| compound | symmetry | case | method | remark | result |
|---|---|---|---|---|---|
| CaLaAuSe$_{3}$ | Cmcm, no. 63 | - | ML-r2SCAN+rVV10 | - | static dielectric constant 19.5 |
| Sr$_{3}$Pd$_{2}$Cu(001) slab | Pnma, no. 62 | - | ML-DFT (r2SCAN) | - | work function 2.71 eV |
| NiAu$_{2}$ | Immm, no. 71 | - | ML-DFT (r2SCAN) | - | plasma frequency 5.28 eV |
| Li$_{2}$V$_{2}$O$_{7}$·2H$_{2}$O | P-1, no. 2 | - | ML-hybrid DFT (HSE06) | - | estimated band gap 4.12 eV |
| PbTiO$_{3}$/YScO$_{3}$ heterostructure, strained to KSbO$_{3}$ (001) | - | - | an ML model of a dielectric-dependent hybrid with spin–orbit coupling | this method failed a lab check | electron barrier from the first layer into the second 3.14 eV |
| Au$_{2}$HfO$_{5}$ | P1, no. 1 | - | ML-DFT (r2SCAN) | - | estimated band gap 1.14 eV |
| Sc$_{7}$TaN$_{2}$F$_{6}$ | P-3m1, no. 164 | N vacancy migration, path: the easiest | ML-r2SCAN on a learned potential's paths | - | migration barrier 2.42 eV |
| Ca$_{2}$ZrH$_{12}$Se$_{11}$O$_{9}$ | P222$_{1}$, no. 17 | - | ML-r2SCAN+rVV10 | - | hole mass 3.5 m_e |
| Ga$_{3}$GeSbAs$_{8}$Ru$_{3}$ | Amm2, no. 38 | - | ML-hybrid DFT (HSE06) | - | estimated band gap 0.11 eV |
| SrMg$_{3}$Al$_{2}$ | I4/mmm, no. 139 | - | ML-DFT (r2SCAN) | - | plasma frequency 4.32 eV |
| Mg$_{2}$V$_{5}$Cr$_{3}$S$_{16}$ | P-1, no. 2 | - | ML-r2SCAN+rVV10 | - | mean electron effective mass 3.8 electron masses |
| InGaP (25% In)/InAlSb (25% In) heterostructure, strained to AlP (001) | - | - | ML-HSE06 with spin–orbit coupling | this method failed a lab check | electron barrier from the first layer into the second -0.61 eV |
| CaNiF$_{5}$(001) slab | C2/c, no. 15 | from the bulk band edges | ML-r2SCAN+U | - | ionization potential 8.66 eV |
| SrCa$_{2}$SnTe$_{4}$(107) slab | I4/mmm, no. 139 | - | ML-DFT (r2SCAN) | - | surface energy 0.35 J/m² |
| amorphous GeSiAsTeSe (atomic ratio Ge:Si:As:Te:Se = 15:9:28:42:6) | - | - | ML-r2SCAN+D3 | a learned potential made the glass | formation energy 0.05 eV/atom |
| MgSe/GaSb heterostructure, strained to InP (001) | - | - | ML-HSE06 with spin–orbit coupling | this method failed a lab check | electron barrier from the first layer into the second -0.10 eV |
| TlBr(110) with a Bi$_{2}$GeO$_{5}$(110) overlayer | - | - | ML-r2SCAN+rVV10 with HSE06 band edges | - | valence offset (film less substrate) -1.11 eV |
| HfPd$_{5}$Te$_{2}$(101) slab | I4/mmm, no. 139 | - | an ML model of the study of adsorption in HSE06 (starting from r2SCAN's structures) | - | adsorption energy of Cl by HSE06 -1.11 eV |
| amorphous Ti–Nb–Ba–Si–O (11.1 at.% Ti, 9.7 at.% Nb, 8.7 at.% Ba, 5.2 at.% Si and 65.4 at.% O) | - | - | ML-DFT (r2SCAN) | a learned potential made the glass | static dielectric constant 17.2 |
| Y$_{2}$Pt$_{3}$Si | P2$_{1}$/c, no. 14 | - | ML-DFT (r2SCAN) | - | plasma frequency 2.73 eV |
| amorphous As55Y28Sc17 oxynitride with 29% N | - | - | an ML model of a learned potential | - | density 4.55 g/cm³ |
| ScRh$_{4}$Ga$_{3}$ | R-3m, no. 166 | - | ML-DFT (r2SCAN) | - | bulk modulus 195 GPa |
| RbCr$_{3}$O$_{8}$ | P-3, no. 147 | - | ML-DFT (r2SCAN) | - | mean electron effective mass 7.4 electron masses |
| amorphous CoNbB (atomic ratio Co:Nb:B = 84:5:11) | - | - | ML-DFT (r2SCAN) | a learned potential made the glass | density 8.64 g/cm³ |
| LiAlMo$_{2}$O$_{8}$ | P2/c, no. 13 | N dopant on an O site (N$_\text{O}$) | ML-hybrid DFT (HSE06) | further charges may be stable | transition level above valence band (0/-1) 1.97 eV |
| monolayer BiOBr on Re(0001) | - | - | ML-r2SCAN+rVV10 with HSE06 band edges | this method failed a lab check | electron barrier -0.53 eV |
| Ho$_{2}$FeTe$_{4}$ | Fdd2, no. 43 | - | ML-DFT (r2SCAN) | - | formation energy -1.14 eV per atom |
| BiIrAl2 | Cmcm | - | ML-DFT (r2SCAN) | - | plasma frequency 4.51 eV |
| In$_{0.4375}$Ga$_{0.5625}$As$_{0.5}$Sb$_{0.5}$/AlAsSb (68.75% Sb) heterostructure, strained to GaAs (001) | - | - | ML-HSE06 with spin–orbit coupling | this method failed a lab check | hole barrier from the first layer into the second 0.38 eV |
| Ni$_{2}$CoGe$_{2}$O$_{7}$(001) slab | P-42$_{1}$m, no. 113 | - | ML-DFT (r2SCAN) | - | surface energy 1.06 J/m² |
| amorphous Si–Al–O–N (26.4 at.% Si, 14.2 at.% Al, 29.7 at.% O and 29.7 at.% N) | - | - | ML-DFT (r2SCAN) | a learned potential made the glass | static dielectric constant 7.7 |
| amorphous Hf–Y–Al–O (19.2 at.% Hf, 13 at.% Y, 4 at.% Al and 63.8 at.% O) | - | - | ML-r2SCAN+rVV10 | a learned potential made the glass | formation energy -3.74 eV/atom |